crystal  symmetry  system  method  remark  (+1/0) defect level below the bottom of the conduction band [eV]
stillwellite-type LaSiBO₅  P3₁  Cl at the O position (Cl_O)  ML-HSE06 hybrid DFT  further charges may be stable  2.06
InGa₃N₄  Cm  Li interstitial (Liᵢ)  ML-r2SCAN with HSE06 band edges  further charges may be stable  0.00
MgGa₂SiAs₄  I4̄2m  Fe at the Mg position (Fe_Mg)  ML-HSE06 hybrid DFT  further charges may be stable  1.33
Hf₃GeO₈  P4̄3m  Al at the Ge position (Al_Ge)  ML-r2SCAN with HSE06 band edges  further charges may be stable  5.35
sulvanite-type copper vanadium selenide  -  Ni at the Cu position (Ni_Cu)  ML-HSE06 hybrid DFT  further charges may be stable  1.39
BaNd₂EuSiS₇  P1̄  S on the Eu site (S_Eu)  ML-r2SCAN with HSE06 band edges  further charges may be stable; 4f levels left out  1.57
plumbous oxide  Pca2₁  vacant O site (Va_O)  ML-DD-RSH-CAM  further charges may be stable  1.05
CdGa4As4Se  R3m  Sm on Cd's site  ML-HSE06 hybrid DFT  further charges may be stable; 4f levels left out  0.01
Ca₂SrO₃  Immm  La at the Sr position (La_Sr)  ML-r2SCAN with HSE06 band edges  further charges may be stable  0.00
AgAlGeSe₄  I4̄  Sb at the Ge position (Sb_Ge)  ML-HSE06 hybrid DFT  further charges may be stable  1.23
Bi₆SrO₇(AsO₄)₂  C2  native O interstitial (Oᵢ)  ML-r2SCAN with HSE06 band edges  further charges may be stable  2.87
Be₂SSe  I4̄2d  Sb at the Be position (Sb_Be)  ML-r2SCAN with HSE06 band edges  further charges may be stable  0.99